Estimates for ideal, clean interfaces

Formula  Method  Remark  Work of separation [J/m²]
In(001)/TaRu(110)  surrogate r2SCAN+rVV10  -  2.76
Ir₃Si(110)/CoGa(110)  surrogate r2SCAN+rVV10  -  4.44
PdCoO₂(0001)/P₂O₅(100)  surrogate r2SCAN+rVV10  this method failed a lab check: work of separation  0.77
Fm-3m Au(100) on Fm-3m NdSe(100)  surrogate r2SCAN+rVV10  -  1.99